Approximate values from a learned model for possibly hypothetical materials (not simulated directly)

compound & symmetry & system & theory & vacuum work function [eV] \\
\hline
NiAs-type TiS(10-10) surface & - & - & ML-DFT (PBEsol) & 4.0 \\
Zn$_{4}$B$_{7}$Mo$_{6}$Pt$_{16}$(5 1 1) surface & C2/m & - & ML-r2SCAN meta-GGA & 5.0 \\
Ti6Al2N & P-3m1 & (01-11) surface & ML-r2SCAN meta-GGA & 4.1 \\
Sn4Pd5 & I4/m & (100) surface & ML-r2SCAN+rVV10 & 4.5 \\
Pd$_{3}$AgAl$_{2}$ intermetallic & P4/mmm & (0 0 1) face & ML-r2SCAN meta-GGA & 4.0 \\
yttrium boride YB$_{4}$ & P4/mbm & (2 0 1) face & ML-r2SCAN meta-GGA & 3.8 \\
Ca$_{2}$ZnPd$_{2}$ intermetallic & Immm & (0 1 3) face & ML-r2SCAN meta-GGA & 3.1 \\
YBi intermetallic & Pnma & (2 1 0) face & ML-r2SCAN meta-GGA & 3.9 \\
strontium zinc gallium silicide SrZn$_{2}$GaSi & Imm2 & (1 0 0) face & ML-r2SCAN meta-GGA & 3.8 \\
iron boride Fe$_{9}$B & I4$_{1}$/a & (1 1 0) face & ML-r2SCAN meta-GGA & 4.1 \\
In$_{2}$Cu$_{5}$Ni$_{5}$ intermetallic & P6/mmm & (11-20) face & ML-r2SCAN meta-GGA & 4.4 \\
CuAu$_{2}$Sc intermetallic & Fm-3m & (1 1 0) face & ML-r2SCAN meta-GGA & 4.2 \\